Machine-learning estimates, not calculations

{"formula": "cubic Sc₂O₃", "sg": "Ia3̄, cubic", "case": "interstitial vanadium diffusion, bixbyite, +3 charge state", "xc": "surrogate r2SCAN", "migration barrier [eV]": 2.03}